Machine-learning estimates for possibly hypothetical materials

ML-r²SCAN gives orthorhombic CoPd2Se2 (Ibam, No. 72) a formation energy from the elements of -0.22 eV/atom.